Surrogate-model predictions

monoclinic HfO2 [P21/c], Be on Hf's site next to Lu on Hf's site; surrogate DFT-HSE06; association energy (neutral pair from neutral constituents, positive means attraction): 1.33 eV
ordered Hf0.5Zr0.5O2 [Pc, monoclinic], Zr-site Cu paired with Zr-site Ge (Cu(Zr)–Ge(Zr)), alloy with ordered site occupancy; ML-predicted DFT-HSE06; association energy (Fermi level at the host's own trapped hole's level, positive means attraction): 0.4 eV
ZrO2 [P2_1/c, monoclinic], interstitial N diffusion, monoclinic, q = -1; ML-estimated DFT-r2SCAN; migration barrier: 2.01 eV
GaN, Ga-site Be paired with Ga-site Y (Be(Ga)–Y(Ga)); ML-predicted DFT-HSE06; association energy (Be(Ga)[0] + Y(Ga)[0] ⇌ (Be(Ga)–Y(Ga))[0], positive means attraction): 0.36 eV
4H-SiC [P6_3mc, hexagonal], Si-site F paired with C-site N (F(Si)–N(C)); ML-estimated DFT-HSE06 (remark: shallow levels aren't counted); Ec − ε(+/0): 1.71 eV
Si, interstitial Cl atom paired with an interstitial H atom (Cl(i)–H(i)); ML-estimated DFT-HSE06; association energy (Fermi level in the middle of the gap, positive means attraction): 1.27 eV
α-Al2O3, O-site Cl paired with O-site Ga (Cl(O)–Ga(O)); surrogate DFT-HSE06; association energy (neutral pair from neutral constituents, positive means attraction): 5.02 eV
InGaZnO4 [P2/m], Ge on Ga's site next to Sc on In's site, an ordered alloy; estimated DFT-HSE06; association energy (Fermi level at the conduction band minimum, positive means attraction): 0.02 eV
SnO [P4/nmm, tetragonal], interstitial vanadium diffusion, tetragonal, q = +2; estimated DFT-r2SCAN; migration barrier: 0.94 eV